Learned estimates of DFT results for real and hypothetical materials (not calculations):

| compound | symmetry | theory | result |
|---|---|---|---|
| SmRu2Si2 | I4/mmm | ML-r2SCAN meta-GGA | Young's modulus E 221 GPa |
| Cs<sub>2</sub>LiFeF<sub>6</sub> | Immm, #71 | ML-r2SCAN+U | asymptotic Curie temperature -9 K |